Predictions of a model fitted to DFT for known or invented materials (not calculations)

ML-r²SCAN+rVV10 run on tetragonal SnF4(001) covered by cubic Ti3AlC(111) finished: shortest distance across the interface = 1.8 angstrom
ML-r²SCAN+rVV10 run on orthorhombic Sb2Se3(100) covered by cubic Fe3Si(110) finished: shortest distance across the interface = 2.3 angstrom
ML-r²SCAN+rVV10 run on R-3m CaGa2As2(11-20) on F-43m AlSb(100), fit 2 finished: shortest distance across the interface = 2.5 angstrom
ML-r²SCAN+rVV10 run on cubic BN(111)B covered by cubic BaF2(111) finished: shortest distance across the interface = 1.4 angstrom
ML-r²SCAN+rVV10 run on cubic InP(111)B covered by cubic SrTiO3(100) finished: shortest distance across the interface = 2.1 angstrom
ML-r²SCAN+rVV10 run on Fm-3m Au(110) on Pbam Ru5Si3(110) finished: shortest distance across the interface = 2.5 angstrom
ML-r²SCAN+rVV10 run on orthorhombic KAuO2(011) covered by cubic SrO(100) finished: shortest distance across the interface = 2.6 angstrom
ML-r²SCAN+rVV10 run on cubic Pd13Te3(111) covered by rhombohedral PtCoO2(0001) finished: shortest distance across the interface = 2.6 angstrom
ML-r²SCAN+rVV10 run on cubic AgI(110) covered by trigonal Si3N4(10-10) finished: shortest distance across the interface = 2.1 angstrom
ML-r²SCAN+rVV10 run on R-3m Al4C3(0001) on Fm-3m Li2Se(110) finished: shortest distance across the interface = 2.4 angstrom
ML-r²SCAN+rVV10 run on cubic NdZn(110) covered by orthorhombic SrIn2O4(001) finished: shortest distance across the interface = 2.1 angstrom
ML-r²SCAN+rVV10 run on triclinic HfZrO4(001) [baddeleyite (001)] covered by cubic Na(110) finished: shortest distance across the interface = 2.3 angstrom